# Properties predicted by machine learning for known or invented materials (not first-principles results)

compound & symmetry & theory & shear wave velocity [km s⁻¹] \\
\hline
Sc3AgAl3Ge2 & P-62m & ML-r²SCAN & 3.4 \\
Fe8 Ti3 Zn1 & R3m, rhombohedral & ML-r²SCAN & 3.4 \\
Te3 Ti2 & Pbcn, orthorhombic & ML-r2SCAN+rVV10 & 2.4 \\
Au2 Ir6 Ti4 Zn3 & P4mm, tetragonal & ML-r²SCAN & 2.4 \\
Sr2AgGe & P21/m & ML-r²SCAN & 2.0 \\
Cu3 Ga1 La2 & P-31m, trigonal & ML-r²SCAN & 1.6 \\
Al16Cu4Ir3Au9 & I4/mmm & ML-r²SCAN & 2.2 \\
Br8 Cr1 Li1 Mn1 Se1 & P2/m, monoclinic & ML-r2SCAN+rVV10 & 1.5 \\
Pm4SnPo4PbSe4 & P-1 & ML-r²SCAN & 1.8 \\
Al3 Mg4 Sr4 Zn3 & C2/m, monoclinic & ML-r²SCAN & 2.6 \\
Au3 Ga4 Mg2 Sn1 & P-4m2, tetragonal & ML-r²SCAN & 1.3 \\
Ba2Se & Fm-3m & ML-r²SCAN & 1.4 \\
Se3 Tl4 & P2_1/c, monoclinic & ML-r2SCAN+rVV10 & 1.09 \\
In5 Pd5 Pt3 Rh5 Ta2 & P2/m, monoclinic & ML-r²SCAN & 2.2 \\
Co4 Ta3 & I4/mmm, tetragonal & ML-r²SCAN & 2.5 \\
TaAl12 & Im-3 & ML-r²SCAN & 2.8 \\
F8 Ra1 Y2 & C2/m, monoclinic & ML-r²SCAN & 2.5 \\
Er1 La1 O6 Sc2 & Pmc2_1, orthorhombic & ML-r²SCAN & 3.6 \\
Ni5 Sc4 Ti1 & Cmmm, orthorhombic & ML-r²SCAN & 2.9 \\
Cr1 Si1 Zr1 & Pnma, orthorhombic & ML-r²SCAN & 4.0 \\
Ge3 Ni4 Rh1 Y2 & P-4m2, tetragonal & ML-r²SCAN & 2.3 \\
Al1 Mn3 Ti4 & P4/mmm, tetragonal & ML-r²SCAN & 3.5 \\
La4MgGe2B9Ru2 & P4/mmm & ML-r²SCAN & 3.5 \\
YAu2Zn2 & Pmmn & ML-r²SCAN & 1.5 \\